| compound | theory | remark | energy per unit area required to separate the layers [J/m2] |
|---|---|---|---|
| Ga2GeS in bilayer form | ML-r2SCAN+rVV10 | this method failed a lab check | 0.325 |
| TaPtTe5 in bilayer form | ML-r2SCAN+rVV10 | this method failed a lab check | 0.348 |
| LaAsO4 in bilayer form | ML-r2SCAN+rVV10 | this method failed a lab check | 0.365 |
| LiW2O2Cl6 in bilayer form | ML-r2SCAN+rVV10 | this method failed a lab check | 0.234 |